Estimates for ideal, clean interfaces

Q: What does surrogate r2SCAN+rVV10 give for a cubic HgPo (110)/monoclinic SrBi2O4 (100) junction (remark: this method failed a lab check: work of separation)?
A: The work of separation is 0.4 J/m².

Task: estimate the surrogate r2SCAN+rVV10 result for a hexagonal Zr3Al3C5 (0001)/trigonal Pr2O2S (0001) junction (remark: this method failed a lab check: work of separation).
Answer: work of separation 1.47 J/m²

Q: What does surrogate r2SCAN+rVV10 give for NiAl(110) on SrF2(111) (fluorite structure) (remark: this method failed a lab check: a work of adhesion's change between two substrates)?
A: The work of separation is 0.52 J/m².

Task: estimate the surrogate r2SCAN+rVV10 result for a tetragonal Cu2CdSnS4 (001)/cubic Na2S (111) junction.
Answer: work of separation 0.59 J/m²